Mn2CrCu2P4O15 (P-1, triclinic); ML-hybrid DFT (HSE06); predicted band gap: 2.18 eV
TiP (P-6m2), (10-10) surface; ML-r2SCAN+rVV10; surface energy: 1.79 J/m2